monoclinic Cu<sub>2</sub>GeS<sub>3</sub>(010)/hexagonal Ti<sub>2</sub>AlC(0001) interface by ML-r2SCAN+rVV10 (remark: this method failed a lab check) → W<sub>sep</sub> 3.61 J m-2
Cmcm AgCuS(010) on Pnma LaFeO3(100) by ML-r2SCAN+rVV10 (remark: this method failed a lab check) → W<sub>sep</sub> 0.85 J m-2